ML-r2SCAN+rVV10 predicts that Fm-3m Ba2MgWO6(110) on C2/m Nb2Se(100) (remark: this method failed a lab check) has an interfacial work of separation of 1.15 J/m². ML-r²SCAN gives Sr9In4N(001) in I4/m a r²SCAN adsorption energy of N of -0.72 eV. ML-r²SCAN gives Nb2Co12P7 in P-6 a bulk modulus B_0 of 241 GPa. ML-r²SCAN predicts that KPt3Ge in P4mm has a formation energy of -0.34 eV per atom. ML-r2SCAN+rVV10 predicts that the (023) surface of Pt2P3S in Pbcn has an E_vac − E_VBM of 5.59 eV. ML-r²SCAN gives a neutral S vacancy in Y8Ge3S4 in C2/m (S-rich) a ΔE_f of 5.00 eV. ML-r2SCAN on a learned potential's paths gives Ba vacancy migration in RbBa3V2AgSe8O2 in P21/c (ion charge: 2, path: the easiest) an activation energy for migration of 1.03 eV. an ML model of a dielectric-dependent hybrid + spin-orbit coupling gives NaTaO3/KTaO3 on BaZr0.5Ti0.5O3(001) (remark: this method failed a lab check) an E_v(NaTaO3) - E_v(KTaO3) of 0.03 eV.